ML estimates (not calculations)

We ran ML-DFT (r2SCAN) on C16H16NOP (P2_1) and found that its sum of IR intensities is 4223 km/mol.
We ran ML-DFT (r2SCAN) on Ba2TiAl5Si2B2 (P3) and found that its elastic constant C13 is 33 GPa.
When Cs2AcGeAsP2 (P-1) is calculated with ML-r2SCAN + SOC, the valence-band spin-splitting coefficient α is 0.000 eV Å.
When RaMgP2O7 (Pccn) is calculated with ML-r2SCAN+U, the elastic modulus (E) is 77 GPa.
When Ti5Nb3Zn2Ag3 intermetallic (Cmm2) is calculated with ML-DFT (r2SCAN), the Fermi velocity v_F (rms) is 2.9 ×10⁵ m/s.
When copper monoselenide (CuSe) (P4_2/m) is calculated with ML-DFT (r2SCAN), the K is 48 GPa.
We ran ML-DFT (r2SCAN) on La3RhAl2 intermetallic (P4/mmm) and found that its absorption cross section per unit volume of a small sphere in water from 400 to 700 nm is 15 μm²/μm³.
We ran ML-r2SCAN+U on CdTi2O5 (C2) (at 300 K) and found that its wave-like tunneling share of κ_L in percent is 27.
When Ti5NbRu4 intermetallic (P4/mmm) is calculated with ML-DFT (r2SCAN), the average volume per atom is 15 Å3/atom.
When the strontium palladium silicide SrPdSi2 (Cmcm) is calculated with ML-r2SCAN+rVV10, the E_coh is 4.7 eV/atom.
When BaSrZrSnO6 (Fmmm) is calculated with ML-r2SCAN + SOC, the energy separation of the spin-split conduction bands is 0 meV.
When Sc10In2SiSn2C (I4/mcm) is calculated with ML-DFT (r2SCAN), the ρλ along the most favorable axis is 92 ×10⁻¹⁶ Ω m².